Estimates, from a fitted model

For each compound: ML-estimated lattice constant a [Å]; ML-estimated ΔH_f [eV/atom]
Zr6RuS2 (P-62m), 7.4, -1.00
barium magnesium molybdenum phosphide BaMg₁.₉Mo₀.₁P₂ (I4/mmm), 4.47, -1.04
lithium aluminum arsenide Li₃Al₂As (P4₁32), 7.8, -0.48
YbGe2Rh2 (I4/mmm), 4.11, -0.87
copper bismuth sulfide Cu₃BiS₄ (I4̄2m), 5.64, -0.29
Rb₂LiBiI₀.₃Br₅.₇ (Fm3̄m), 10.6, -1.42
lithium molybdenum chloride Li₂MoCl₆ (P4₂2₁2), 6.5, -1.53
TiSiN₂ (Fm3̄m), 4.31, -1.22
LaGe₄Ga (P6/mmm), 5.01, -0.39
CsAl(CSb)₄ (I4₁/a), 10.5, 0.35
SnSe₁.₂O₀.₈ (P4₂/mnm), 4.32, -0.92
antiperovskite Fe₃PdN, 3.86, -0.14
Sr₂.₇Ba₀.₃MgNb₂O₉ (P3̄m1), 5.33, -3.23
Co₂SCl₆ (Fm3̄m), 7.3, -0.77
lithium yttrium nickel fluoride LiYNiF₆ (P4₂/mnm), 5.13, -3.40
Lu-Ga-Fe compound Lu₂Ga₈Fe (P4/mmm), 4.24, -0.42
barium nickel arsenide BaNiAs₂ (P6̄2m), 5.12, -0.80
gadolinium gallium iodide Gd₇GaI₁₂ (R3̄), 10.9, -1.48
Fe-Cr compound Fe₃Cr (P6₃/mmc), 3.98, 0.05
Y₀.₀₂Dy₁.₉₈TeO₂ (I4/mmm), 3.95, -3.24
cesium vanadium zinc oxide CsVZnO₄ (R3̄), 6.5, -2.31
Pd-Ir compound Pd₀.₉₉Ir₀.₀₁ (Fm3̄m), 4.60, -0.01
AsMgPd₂ (Fm3̄m), 7.2, -0.63
Ta-Ga-Pd compound Ta₃.₂₇Ga₈Pd₁.₇₃ (I4̄3m), 7.8, -0.37
RbBaH3 (Pm-3m), 4.97, -0.47
cesium manganese bromide CsMn₂Br₅ (I4/mcm), 8.3, -1.45
Os-Au compound Os₃Au₇ (Fm3̄m), 4.18, 0.30
Ba-Cd-Bi compound BaCd₂Bi₂ (I4/mmm), 4.84, -0.47
ReI₆N₂O₈ (P4/mnc), 9.4, -0.34
lanthanum holmium gallium oxide La₂Ho₃Ga₃O₁₂ (Ia3̄d), 10.9, -3.29
cesium zinc strontium fluoride CsZnSrF₆ (Fd3̄m), 8.6, -3.06
praseodymium magnesium silicide PrMg₂Si₂ (I4/mmm), 4.53, -0.51